All results below come from a machine-learned surrogate that estimates what the named method would give; none is a calculation or measurement. Some random noise has been added.

The value we adopt for the estimated r²SCAN relaxed adhesion energy (work per area to split the interface, minimized over which surface keeps the impurity) of an overlayer of Pd(001) on HfO2(-111) (baddeleyite type) with Si at an areal density of 10.7 nm^-2 at the buried interface (remark: not checked against measurements) is about 1.15 J m⁻².
Estimated r2SCAN+rVV10 puts the relaxed separation work (lower of the values for leaving the impurity on the film or on the substrate) for the K(110)/MnP-type PtSi(210) interface with an amount of O equivalent to 1.83 ML (remark: this method has passed no lab check, and failed one on pairs that react) at 2.86 J m⁻².
Checked the estimated r²SCAN work of separation (relaxed separated slabs minus the joined interface, per unit area, with the impurity on its preferred side) for rhombohedral trifluoride-type AlF3(10-10) covered first with P at a dose of 7.5e14 cm^-2 and then with Ti(0001) (remark: not checked against measurements) and got 0.8 J m⁻².
The value we adopt for the estimated r²SCAN work of separation of a layer of Ti(0001) on a substrate of rock salt-type ScN(001) with 4.0e14 H atoms per square centimetre sandwiched between them (remark: not checked against measurements) is about 3.2 J m⁻².
